Machine-learning estimates for real and hypothetical materials.

[ML-r2SCAN+rVV10] uranium glass (density 3.324 g/cm³) (remark: a learned potential made the glass): formation energy = 0.2 eV per atom